# ML estimates for known or invented materials

BABF in P-62c, No. 190, point defect Si<sub>B</sub>, optimal growth conditions for forming the defect
functional: ML-r2SCAN with HSE06 band edges
remark: further charges may be stable
formation energy with Fermi level in mid gap: 1.00 eV

Zn<sub>2</sub>InAsN<sub>4</sub> in I-4, No. 82
functional: ML-GW (G0W0 from HSE06)
estimated band gap: 2.38 eV

InP/GaAs0.8125P0.1875 on GaAs(001)
functional: ML-HSE06 with spin–orbit coupling
remark: this method failed a lab check
hole barrier from the first layer into the second: -0.22 eV

VTaN<sub>2</sub> in P4/mmm, No. 123, point defect Va<sub>N</sub><sup>0</sup>, N-rich limit
functional: ML-r²SCAN
formation energy: 1.97 eV

Ag<sub>2</sub>AlBS<sub>4</sub> in I-4, No. 82, point defect Al<sub>B</sub>, optimal growth conditions for forming the defect
functional: ML-r2SCAN+rVV10 with HSE06 band edges
remark: further charges may be stable
formation energy with Fermi level in mid gap: 0.16 eV

Nb3C2P in P63/mmc, (10-10) surface
functional: ML-r²SCAN
surface energy: 1.89 J/m2

osmium(0001)–single-layer bismuth telluride interface
functional: ML-r2SCAN+rVV10
unrelaxed work of separation: 1.92 J/m²

LuMg(100) [Pm-3m]/copper niobium selenide (110) [P-43m], lattice match 2
functional: ML-r2SCAN+rVV10 with HSE06 band edges
remark: this method failed a lab check
electron barrier: 0.60 eV

niobium metal, dilute Mg solute
functional: ML-r²SCAN
heat of solution from its element: 0.73 eV

Al<sub>5</sub>Ru<sub>6</sub>Ga in Immm, No. 71
functional: ML-r²SCAN
plasma frequency: 6.48 eV

InTa<sub>2</sub>O<sub>6</sub> in P4<sub>2</sub>/mnm, No. 136, (100) slab
functional: ML-r²SCAN
surface energy: 0.60 J/m2

Fe<sub>2</sub>NbAu in Fm-3m, No. 225
functional: ML-PBEsol
estimated band gap: 0.00 eV

Mo3O4(VO4)3 in P-1
functional: ML-r2SCAN+U
formation energy: -2.10 eV/atom

Pd<sub>3</sub>Dy<sub>4</sub>Al<sub>2</sub> in P-3m1, No. 164
functional: ML-r²SCAN
formation energy: -0.77 eV/atom

BaIn<sub>2</sub>Xe<sub>5</sub>F<sub>22</sub> in I4, No. 79
functional: ML-HSE06
electronic permittivity: 2.41

NaBiZnF<sub>6</sub> in P-31c, No. 163
functional: ML-r²SCAN
electron effective mass: 1.19 m_e